Formula	Space group	Theory	Result
Rb2BaU2O7	I4/mmm	ML-HSE06	electronic permittivity 3.68
MgNi2Pt6	C2/m	ML-r2SCAN	bulk modulus 214 GPa